A fitted model's guesses for real and hypothetical materials

ML-DFT-r2SCAN run on barium palladium arsenide (Ba3Pd4As4) (space group No. 71) finished: shear modulus = 32.2 GPa
an ML model of the study of adsorption in HSE06+D4 (starting from r2SCAN's structures) run on (0001) Ge5Se6 surface (space group No. 166) finished: OH adsorption energy (HSE06+D4) = 1.29 eV
ML-r2SCAN+rVV10 run on cesium mercury gallium selenide (CsHgGaSe3) (space group No. 15), (1 0 1) surface finished: surface energy = 0.33 J/m²
ML-DFT-r2SCAN run on a-Co59Ti17P24 (remark: a learned potential made the glass) finished: formation energy E_f = -0.41 eV per atom
ML-DFT-HSE06 run on Zn5Se4S (space group No. 160), nitrogen substituting for sulfur (remark: further charges may be stable) finished: donor level (+1/0) above Ev = 0.01 eV
ML-DFT-HSE06 run on magnesium zinc tin arsenide (MgZnSn2As4) (space group No. 82) finished: electronic contribution to the dielectric constant = 10.6
ML-RPBE run on Ni8BiSi7 (space group P-1), (1-11) surface finished: O adsorption energy (RPBE) = -0.74 eV
ML-r2SCAN+rVV10 run on (0 0 1) IrSbS surface (space group No. 14) finished: E_vac − E_VBM = 5.25 eV
ML-DFT-r2SCAN run on Y6Zn2Ag (space group Immm), Ag and Zn on each other's sites, charge: 0 finished: antisite pair formation energy (nearby sites) = 0.20 eV
ML-r2SCAN+rVV10 run on Tl2Ba5F12 (space group R-3m) finished: valence-band hole effective mass = 6.1 m_0
ML-DFT-HSE06 run on non-crystalline Ge11Si8Te44Se37 (remark: a learned potential made the glass) finished: predicted band gap (tail states excluded) = 1.69 eV
ML-r2SCAN+D3 run on amorphous Ga5As6Se44Sb45 (remark: a learned potential made the glass) finished: energy of formation = -0.16 eV per atom
ML-DFT-r2SCAN run on Ag-Sc compound AgSc3 (space group No. 59), (0 1 0) surface finished: surface energy = 1.32 J/m²
ML-r2SCAN with HSE06 band edges run on BaPbGe3O9 (space group No. 188), antimony substituting for germanium, at the allowed chemical potentials that minimize its formation energy (remark: further charges may be stable) finished: formation energy ΔEf with the Fermi level at the center of the bandgap = 0.32 eV
ML-r2SCAN+rVV10 with HSE06 band edges run on barium nickelate (10-10) (P63/mmc) on alumina(0001) (R-3c) finished: VBO (BaNiO3 − Al2O3) = 0.07 eV
ML-DFT-r2SCAN run on 4H-SiC(0001)–dicobalt silicide interface finished: areal energy density of the interface = 1.95 J/m²